These calculated values have been blurred a little, so none is exact

When interstitial Mn atoms [+2] in ZnSe (space group F-43m) (zinc-blende, unpaired electrons: 5) is calculated with approximate HSE06, the activation energy for migration (in all three dimensions) is 1.19 eV. We ran approximate HSE06 on interstitial Sn atoms carrying total charge +2 in GeO2 (space group P42/mnm) (rutile) (remark: r2SCAN's barrier changed by -0.31 eV from the smaller supercell to the larger, so it may not be converged in the cell's size; In r2SCAN, at the highest saddle, a mostly filled level lies 0.25 eV above the host's conduction edge, so with that method's gap the defect may not hold this charge there) and found that its kinetic barrier to long-range diffusion (within the (0 0 1) plane) is 4 eV. We ran approximate r2SCAN on interstitial Cr diffusion in Sc2O3 (space group Ia-3) (bixbyite, charge +3, unpaired electrons: 3) (remark: r2SCAN's barrier changed by -0.40 eV from the smaller supercell to the larger, so it may not be converged in the cell's size) and found that its long-range migration barrier (in all three dimensions) is 2.16 eV. When Fe migration by the interstitial mechanism in GaN (space group P63mc) (wurtzite, charge +1, unpaired electrons: 3) is calculated with approximate r2SCAN, the migration energy (within the (0 0 1) plane) is 0.94 eV. We ran approximate r2SCAN on the Ar interstitial in charge state 0 in LaAlO3 (rhombohedral) and found that its migration barrier (in all three dimensions) is 1.32 eV. When Ag_Co–V_Co pair in Co (hcp) is calculated with approximate r2SCAN, the migration barrier (within the (0 0 1) plane) is 0.87 eV. When the interstitial Zr atom with charge 0 in Si (space group Fd-3m) (diamond-cubic, unpaired electrons: 2) is calculated with approximate r2SCAN (remark: At the lowest form or the saddle a carrier is only weakly bound, and spreads over much of the supercell), the energy barrier for diffusion (excluding formation) (in all three dimensions) is 2.15 eV. When interstitial Fe carrying total charge +1 in zinc-blende AlAs (unpaired electrons: 3) is calculated with approximate r2SCAN, the kinetic barrier to long-range diffusion (in all three dimensions) is 0.38 eV.